the Si$_{0.375}$Ge$_{0.625}$/Si$_{0.875}$Ge$_{0.125}$ heterojunction on a (001) Si$_{0.75}$Ge$_{0.25}$ substrate was studied in ML-HSE06+SOC, where its predicted band gap E$_g$ of the first layer equals 0.82 eV.